Estimates, from a fitted model

ML-estimated formation enthalpy [eV/atom]
HfAl₁.₅₈Zn₁.₄₂: -0.45
Dy₀.₈₅Nd₀.₁₅H₃O₃: -2.11
Zr₂Cd₇: -0.17
Ag₈SiO₆: -0.73
HfCo₀.₉Zr₀.₁: -0.45
KMn(SO4)2: -1.84
BaCe₂Sb₂O₉: -2.82
InPt2: -0.49